an ML model of a dielectric-dependent hybrid with spin–orbit coupling predicts that β-Al0.5Ga1.5O3/β-Al0.75Y1.25O3 on β-Ga2O3(010) (remark: this method failed a lab check) has an electron barrier from the first layer into the second of 1.64 eV.